Estimates, from a fitted model

LuAl$_{1.05}$Si$_{0.95}$ (I4$_1$/amd) has an ML-estimated resistivity ρ of approximately 27.3 μΩ cm. In AgMn$_2$ the ML-estimated electrical resistivity is 11.5 μΩ cm at room temperature.